# Machine-learning estimates

ML-r2SCAN run on Cu2ScAlO4 (space group P-3m1) finished: phonon cutoff frequency = 821 cm-1
ML-r²SCAN shifted to the HSE06 gap run on ThOSe (space group P4/nmm) finished: direct-transition absorption coefficient α(589 nm) = 0.2 per μm
ML-r2SCAN run on Mn5Mg4Ga (space group P4/mmm) finished: current spin polarisation P = 38 %
ML-r2SCAN run on LaCu2Zn3 (space group P6/mmm, hexagonal) finished: highest plasma frequency ω_p in any direction = 5.68 eV